Estimates, from a fitted model

For each compound: ML-estimated Hill shear modulus [GPa]; ML-estimated volume modulus [gigapascals]; ML-estimated energy of formation [eV/atom]; ML-estimated thermal conductivity [W m⁻¹ K⁻¹]
Al0.08C0.92: 134 181 0.09 97
gallium cobalt hydride (GaCoH₂): 60 109 -0.09 11.7
Bi₂Lu₂O₇Sr: 45.1 88 -2.62 1.11
MnSb2S6: 18.5 31.3 -0.37 2.03
LiNb0.9As0.1CuO4: 58 111 -2.18 2.46
chromium tungsten oxide (Cr₁.₈₅W₀.₁₅O₃): 118 231 -2.31 10.0
Tm-Pt-Rh compound TmPt₂.₉₇Rh₀.₀₃: 88 196 -0.96 25.1
KZnBr3: 7.0 14.3 -1.53 0.58